Estimates for ideal, clean interfaces

* Pm-3m PaIr3(110) on Fd-3m Ge(100): ML-r²SCAN+rVV10 (remark: this method failed a lab check: work of separation) work of separation W_sep 4 J/m2
* cubic SrHg(100)/cubic Cu(111) junction: ML-r²SCAN+rVV10 work of separation W_sep 2.1 J/m2
* Pd(111) deposited on rock salt-type TaN(001): ML-r²SCAN+rVV10 (remark: this method has passed no lab check, and failed one on pairs that react) work of separation W_sep 3.8 J/m2
* cubic Pd₃Sn(110)/cubic Xe(100) junction: ML-r²SCAN+rVV10 (remark: this method failed a lab check: work of separation) work of separation W_sep 0.4 J/m2